Approximate values from a learned model for possibly hypothetical materials (not calculations).

full-Heusler Co2FeAl(110)/PbFCl-type LaSF(001) by ML-r2SCAN+rVV10 (remark: this method failed a lab check) → work of separation 1.56 J/m²
Rh2Pt2O7 (space group Fd-3m, no. 227) by ML-r2SCAN+U (remark: without LO-TO splitting) → highest zone-center phonon 711 cm-1
SnONH(011) surface (space group Pnma, no. 62) by ML-r2SCAN+rVV10 → ionization potential 5.86 eV
Cs4Rb2Fe3F12 (space group P2, no. 3) by ML-r2SCAN+U → bulk modulus 38.2 GPa
Mg24HgZn7O32 (space group Pm-3m) by ML-HSE06 → predicted band gap 3.22 eV
grossite (CaAl4O7), (111) face, from the bulk band edges by ML-HSE06 → ionization potential 7.39 eV
amorphous Si66H25N9 at 2.464 g/cm³ by ML-r2SCAN (remark: a learned potential made the glass) → static dielectric constant 15.1
CsTi6Te8(11-20) surface (space group P-3, no. 147) by ML-r2SCAN → adsorption energy of Cl by r2SCAN -2.61 eV